ML-r²SCAN+rVV10 gives amorphous Hf₁₇.₃Si₉.₄Lu₈O₆₅.₃ (remark: a learned potential made the glass) a density of 7.47 g/cm³. ML-r²SCAN+rVV10 predicts that amorphous Co58Zr42 oxide (remark: a learned potential made the glass) has a density of 5.58 g/cm³. ML-r²SCAN+rVV10 predicts that amorphous Si₁₄Ta₁₁.₄Lu₇.₂O₆₇.₄ (remark: a learned potential made the glass) has a density of 5.63 g/cm³. ML-r²SCAN gives CoTiB glass (atomic ratio Co:Ti:B = 59:24:17) (remark: a learned potential made the glass) a density of 7.27 g/cm³. ML-r²SCAN gives CoCaFe glass (atomic ratio Co:Ca:Fe = 80:17:3) (remark: a learned potential made the glass) a density of 6.50 g/cm³. ML-r²SCAN+rVV10 predicts that amorphous Si–Al–B–O–N (31.4 at.% Si, 7.4 at.% Al, 2.5 at.% B, 21.1 at.% O and 37.6 at.% N) (remark: a learned potential made the glass) has a density of 2.87 g/cm³. ML-r²SCAN+rVV10 predicts that amorphous Si82Al10Ti8 oxide (remark: a learned potential made the glass) has a density of 2.32 g/cm³. ML-r²SCAN+rVV10 predicts that amorphous Cr61Ta23La16 oxynitride with 30% N (remark: a learned potential made the glass) has a density of 5.99 g/cm³. ML-r²SCAN+rVV10 predicts that amorphous Zn₂₂.₉Si₁₁.₂Ga₄.₂Sn₃.₃O₅₈.₃ (remark: a learned potential made the glass) has a density of 4.61 g/cm³. ML-r²SCAN+rVV10 gives amorphous Sn₂₀.₉Zr₇.₉Al₄.₅Ga₁O₆₅.₈ (remark: a learned potential made the glass) a density of 5.95 g/cm³. ML-r²SCAN gives WCoMo glass (atomic ratio W:Co:Mo = 77:12:11) (remark: a learned potential made the glass) a density of 16.54 g/cm³. ML-r²SCAN+rVV10 predicts that amorphous Hf72Zr18Ti10 oxide (remark: a learned potential made the glass) has a density of 8.29 g/cm³.